MgHgSO in P6_3/mmc, #194; ML-HSEsol; static permittivity 12